All values below are estimates from a machine-learned model of what the named method would give, not calculations or measurements. Some random noise has been added.

The predicted segregation energy (best interface site versus semiconductor bulk, negative values favour pile-up) for one Cu atom in an interstitial position at the VGe₂/Si(111) interface (remark: an idealized interface), using ML-predicted r2SCAN, is -1.61 eV.
For an interstitial B atom at the interface of YGa₆ on Si(001) (remark: an idealized interface), the segregation energy per atom (most stable interface position minus a position inside the semiconductor) expected from ML-predicted r2SCAN is -3.79 eV.
The dopant segregation energy (best interface site relative to the semiconductor interior, negative if the interface is preferred) obtained with ML-predicted r2SCAN for S on the Si sublattice at the interface that Si(110) forms with CuS₂ (remark: an idealized interface) is -0.92 eV.
ML-predicted r2SCAN | one F atom in an interstitial position in the interfacial region of TaB₂/SiGe(110) (remark: an idealized interface) | energy of segregation (dopant at the optimal interface site minus dopant in the semiconductor) | about -0.9 eV
With exchange and correlation described by ML-predicted r2SCAN, the segregation energy for the Hf interstitial at the buried interface of GdSi₂ (ThSi2 type)-covered Si(001) (remark: an idealized interface) is about -2.8 eV.
For the Fe interstitial at the junction of VNi₂Ga and SiGe(110) (remark: an idealized interface), the ML-predicted r2SCAN interface segregation energy is -1.7 eV.
[ML-predicted r2SCAN] The interface segregation energy (lowest-energy interface site minus semiconductor bulk site) for the NiGe (MnP type)/Si(110) interface with the Li interstitial (remark: an idealized interface) is -0.4 eV.
Note on interstitial Mn at the junction of NbB₂ (AlB2 type) and Si(110) (remark: an idealized interface): interface segregation energy (lowest-energy interface site minus semiconductor bulk site) with ML-predicted r2SCAN is about -2.4 eV.
Density functional theory with ML-predicted r2SCAN puts the energy of segregation (dopant at the optimal interface site minus dopant in the semiconductor) for an interstitial Pt atom where ZrGe₂ (C49) meets Ge(111) (remark: an idealized interface) at about -2.64 eV.
Within the ML-predicted r2SCAN approximation, the segregation energy (final minus initial energy as the dopant leaves the semiconductor interior for the best interface site) for interstitial Co at the interface that SiGe₃(001) forms with a-ZrO₁.₇₁N₀.₁₉ (remark: an idealized interface; a learned potential made the glass) takes the value -0.28 eV.
For a single S atom replacing Ge at the buried interface of Y₃Si₅-covered Ge(110) (remark: an idealized interface), we find the ML-predicted r2SCAN interface segregation energy (lowest-energy interface site minus semiconductor bulk site) to be -2.35 eV.
The ML-predicted r2SCAN prediction for the segregation energy per atom (most stable interface position minus a position inside the semiconductor) of interstitial Zn at the plane of contact between PtGe₂ and Ge(001) (remark: an idealized interface) is about -2.60 eV.
Method: ML-predicted r2SCAN; property: segregation energy per atom (most stable interface position minus a position inside the semiconductor); structure: S occupying one Ge site where Na meets Ge(111) (remark: an idealized interface); value: -3.28 eV.
For an extra Au atom between lattice sites at the boundary between Si(001) and a film of a-TaYO₄ (remark: an idealized interface; a learned potential made the glass), ML-predicted r2SCAN gives the solute segregation energy (energy with the dopant at its preferred interface site less that with it in the semiconductor) as -2.08 eV.
